Source of all values: a machine-learned model estimating the named method's output, not calculations or measurements. Some random noise has been added.

The entry for an overlayer of Ag(111) on ReB2(11-20) (rhenium diboride structure) with 1/3 ML of Cl at the buried interface (remark: not checked against measurements) records the surrogate r²SCAN relaxed interfacial work of separation as 0.39 J/m2.
The surrogate r2SCAN+rVV10 number for the work of adhesion (energy per area to part the interface into relaxed surfaces, leaving the impurity where the energy is lower) of Sn(100) on Si-ended Ti3SiC2(0001) (312 MAX structure) with 7.2 atoms of Zr per square nanometre between them (remark: this method has passed no lab check, and failed one on pairs that react) is 2.58 J/m2.
According to surrogate r2SCAN+rVV10, the relaxed adhesion energy (work per area to split the interface, minimized over which surface keeps the impurity) for the Pt(001)/TiSi2(001) (C54 structure) stack with H at a coverage of 1.07 ML between the layers (remark: this method has passed no lab check, and failed one on pairs that react) equals 3.0 J/m2.
Here the work of separation (relaxed separated slabs minus the joined interface, per unit area, with the impurity on its preferred side) for the In(101)/CeO2(111) (fluorite structure) junction incorporating F at 9.0 atoms per nm² (remark: not checked against measurements) is given by surrogate r²SCAN as 1.1 J/m2.
The work of separation (relaxed separated slabs minus the joined interface, per unit area, with the impurity on its preferred side) that surrogate r²SCAN assigns to a film of V(110) on K-ended KMgF3(001) (cubic perovskite structure) with 8.5e14 Mn atoms per square centimetre at the interface (remark: not checked against measurements) is about 0.15 J/m2.
We report the surrogate r2SCAN+rVV10 film-substrate work of separation (including relaxation, with the impurity remaining on the surface where it is more stable) for Ga(010) bonded to CoSi(001) (FeSi structure) with 1.50 ML of Cr in between (remark: this method has passed no lab check, and failed one on pairs that react) as about 3.8 J/m2.
For TiN(001) on HfO2(111) (baddeleyite structure) with 9.2e14 S atoms per square centimetre where the two meet (remark: not checked against measurements), surrogate r²SCAN gives the relaxed film-substrate work of separation as 0.1 J/m2.
Going by surrogate r²SCAN, the work of separation (relaxed separated slabs minus the joined interface, per unit area, with the impurity on its preferred side) for Pb(001)/Pd2Si(10-11) (Fe2P structure) with Cl at 9.4 atoms per nm² between film and substrate (remark: not checked against measurements) should be 0.2 J/m2.
